Machine-learning estimates, not calculations

Crystal  Functional  Remark  Work of separation [J/m²]
I41/amd yttrium disilicide (001) deposited on R-3m MgB9N(0001)  estimated r2SCAN+rVV10  this method failed a lab check: work of separation  2.24
P4/mmm NbRu(101) on P63/mmc Ti(10-11)  estimated r2SCAN+rVV10  -  4.63
P4/nmm Ta2Se(001) deposited on Pnma barium bromide (101)  estimated r2SCAN+rVV10  this method failed a lab check: work of separation  0.26
Fm-3m copper(111) deposited on I4/m Nb5Te4(110)  estimated r2SCAN+rVV10  -  1.51